# Machine-learning estimates for possibly hypothetical materials (not simulated directly)

Formula, Functional, Remark, Static k value
amorphous Zr-Y-Ta-O (cation ratio Zr:Y:Ta = 37:35:28), ML-r2SCAN, a learned potential made the glass, 21.3
amorphous Hf55Ge17Co15Zr13 oxide, ML-r2SCAN, a learned potential made the glass, 16.9
amorphous Si67Sc33 oxynitride with 32% N, ML-r2SCAN, a learned potential made the glass, 9.8
amorphous Si-P-B-Ta-O (cation ratio Si:P:B:Ta = 39:37:14:10), ML-r2SCAN, a learned potential made the glass, 5.17
amorphous Ga-Al-Pb-O (cation ratio Ga:Al:Pb = 63:19:18), ML-r2SCAN, a learned potential made the glass, 12.4
"amorphous gallium-germanium-sulfur (26 at.% Ga, 16 at.% Ge and 58 at.% S)", ML-r2SCAN, a learned potential made the glass, 11.1
amorphous Si33.3Zr2.5O49.4N14.8, ML-r2SCAN, a learned potential made the glass, 5.45
amorphous B42Zr33Ta25 oxynitride with 60% N, ML-r2SCAN, a learned potential made the glass, 19.1